Within ML-r2SCAN, trigonal Sc₁₂In₄SiB₃Ir₃Rh [P3̄m1] is found to have an estimated band gap of 0.00 eV.